Machine-learning estimates, not calculations

When the Mg (0001)/Re-terminated ReB₂ (0001) (rhenium diboride type) interface is calculated with ML-r²SCAN+rVV10 (remark: this method has passed no lab check, and failed one on pairs that react), the W_sep is 2.8 J/m^2. We ran ML-r²SCAN+rVV10 on the Ca (111)/Pd₂Si (10−11) (Fe2P type) interface (remark: this method has passed no lab check, and failed one on pairs that react) and found that its W_sep is 2.57 J/m^2. When tetragonal GeO₂ (110) covered by pyrite-type PdAs₂ (110) is calculated with ML-r²SCAN+rVV10 (remark: this method failed a lab check: work of separation), the W_sep is 0.9 J/m^2. We ran ML-r²SCAN+rVV10 on Fm-3m Cu(111) on I4/m Hf5Te4(110) and found that its W_sep is 1.71 J/m^2. We ran ML-r²SCAN+rVV10 on P3m1 CuScS2(11-20) on Fm-3m LiF(100) and found that its W_sep is 0.54 J/m^2. When tetragonal SrS₂ (001) covered by tetragonal GeO₂ (100) is calculated with ML-r²SCAN+rVV10, the W_sep is 0.88 J/m^2. We ran ML-r²SCAN+rVV10 on P21212 Pd7Se4(110) on Pbcm TlF(001) (remark: this method failed a lab check: work of separation) and found that its W_sep is 0.69 J/m^2. When cubic LaRu₂ (110) covered by D022 NbGa₃ (001) is calculated with ML-r²SCAN+rVV10, the W_sep is 3.43 J/m^2. When monoclinic Li₃TaO₄ (001) covered by CsCl-type SmRh (111) is calculated with ML-r²SCAN+rVV10 (remark: this method failed a lab check: work of separation), the W_sep is 1.63 J/m^2. We ran ML-r²SCAN+rVV10 on the Ta (110)/B-terminated AlB₂ (0001) (aluminium diboride type) interface (remark: this method has passed no lab check, and failed one on pairs that react) and found that its W_sep is 5.58 J/m^2. When cubic ThN (100) covered by Pu2C3-type Y₂C₃ (100) is calculated with ML-r²SCAN+rVV10, the W_sep is 1.65 J/m^2. We ran ML-r²SCAN+rVV10 on Sr(001) on MgB-ended MgB2(10−14) (aluminium diboride structure) (remark: this method has passed no lab check, and failed one on pairs that react) and found that its W_sep is 1.57 J/m^2. When monoclinic Nb₆C₅ (110) covered by rhombohedral Pt₂Te₃ (0001) is calculated with ML-r²SCAN+rVV10, the W_sep is 1.7 J/m^2. We ran ML-r²SCAN+rVV10 on P-1 Bi4O7(010) on R-3m RbLaSe2(0001) and found that its W_sep is 0.78 J/m^2. When orthorhombic AlGaN₂ (110) [wurtzite (10-10)] covered by CaFe2O4-type SrIn₂O₄ (001) is calculated with ML-r²SCAN+rVV10, the W_sep is 2.38 J/m^2. We ran ML-r²SCAN+rVV10 on rhombohedral Ga₂O₃ (0001) covered by cubic MgPd (111) (remark: this method failed a lab check: work of separation) and found that its W_sep is 2.56 J/m^2. When monoclinic Ga₄GeO₈ (20-1) covered by α-Pt₂Si (100) is calculated with ML-r²SCAN+rVV10 (remark: this method failed a lab check: work of separation), the W_sep is 0.59 J/m^2. When rhombohedral MoS₂ (0001) covered by orthorhombic PdF₄ (100) is calculated with ML-r²SCAN+rVV10, the W_sep is 0.71 J/m^2. We ran ML-r²SCAN+rVV10 on rock-salt ErAs (100) covered by L10 NbIr (100) and found that its W_sep is 2.86 J/m^2. We ran ML-r²SCAN+rVV10 on rhombohedral TlBiTe₂ (0001) covered by cubic ZnSe (111)A and found that its W_sep is 0.29 J/m^2. We ran ML-r²SCAN+rVV10 on spinel ZnAl₂S₄ (110) covered by tetragonal BaTe₂ (112) and found that its W_sep is 0.55 J/m^2. When tetragonal BaS₃ (101) covered by tetragonal NbP (001) is calculated with ML-r²SCAN+rVV10 (remark: this method failed a lab check: work of separation), the W_sep is 3.03 J/m^2. We ran ML-r²SCAN+rVV10 on P63/mmc Os(0001) on P63/mmc Re(10-10) and found that its W_sep is 5.62 J/m^2. We ran ML-r²SCAN+rVV10 on hexagonal Sr (0001) covered by bcc V (110) and found that its W_sep is 1.93 J/m^2.